A fitted model's guesses for real and hypothetical materials (not calculations)

compound  space group  case  functional  result
SnHgCs2Te4  I-42m  -  ML-DFT (r2SCAN)  G-modulus 8.7 GPa
SnCu3S4  I-42m  Cu vacancy (V_{Cu}) diffusion, path: the easiest  ML-r2SCAN on a learned potential's paths  E_mig 0.96 eV